Surrogate-model predictions

Q: What does ML-estimated HSE06 hybrid DFT give for a defect pair of a substitutional nickel impurity at the aluminum site and nickel in an interstitial position in sapphire (Al2O3)?
A: The pairing energy ((Ni_Al-Ni_i)′ from Ni_Al′ + Ni_i×, positive means attraction) is 0.93 eV.

Task: estimate the surrogate HSE06 hybrid DFT result for a defect pair of a substitutional fluorine impurity at the phosphorus site and an indium vacancy in InP.
Answer: pairing energy ((F_P-V_In)× from F_P•• + V_In′′, positive means attraction) 2.58 eV

Task: estimate the surrogate HSE06 hybrid DFT result for a defect pair of a substitutional beryllium impurity at the lanthanum site and a substitutional selenium impurity at the oxygen site in rhombohedral LaAlO3 (space group R-3c) (remark: shallow levels aren't counted).
Answer: trap level Et − Ev (+3/+1) 1.13 eV

Q: What does ML-predicted r2SCAN meta-GGA give for migration of the B_Si–V_Si pair in Si (q=+1)?
A: The migration barrier is 2.08 eV.

Q: What does estimated HSE06 hybrid DFT give for Ge on Ga's site next to interstitial N in zinc-blende GaSb (space group F-43m)?
A: The pairing energy (Fermi level at the conduction band minimum, positive means attraction) is 0.5 eV.

Q: What does ML-estimated HSE06 hybrid DFT give for Ag on Sn's site next to P on Sn's site in rutile SnO2 (space group P42/mnm) (remark: shallow levels aren't counted)?
A: The trap level Et − Ev (−1/−2) is 1.71 eV.

Task: estimate the estimated r2SCAN meta-GGA result for Ge migration by the vacancy mechanism in ZnO (space group P63mc) (wurtzite, on Zn's site, paired with a vacancy of Zn, charge -2).
Answer: migration barrier 1.37 eV

Task: estimate the estimated r2SCAN meta-GGA result for diffusion of interstitial zinc in Si3N4 (space group P63/m) (β-phase, q=+1).
Answer: migration barrier 0.13 eV